Estimates, from a fitted model

Columns: ML-estimated thermal conductivity [W/m·K]; ML-estimated Debye temperature [K]; ML-estimated formation enthalpy [eV/atom]; ML-estimated volume per atom V₀ [Å³/atom]
Rb6TlIn2I3F12: 0.68 170 -2.46 23.7
AgClFe$_2$H$_6$O$_6$: 2.19 350 -1.14 10.36
Li$_2$TiWO$_6$: 3.13 510 -2.64 10.13
RhI0.06Br2.94: 1.41 160 -0.57 25.9
Ia$\bar{3}$d Dy$_3$Ga$_5$S$_{12}$: 2.25 320 -1.45 21.3
KFe$_3$Ni$_3$Te$_2$P$_{19}$: 5.3 500 -0.40 16.00
Nb2NiS4: 2.47 360 -1.08 16.94
Y$_{0.9}$Sc$_{0.1}$VO$_4$: 8.1 480 -3.19 13.20